formula	symmetry	method	bulk modulus [GPa]
Cu9Nb7O24	P-1	ML-r2SCAN meta-GGA	137
Ca3ZnAl3Ge2	P-62m	ML-r2SCAN meta-GGA	62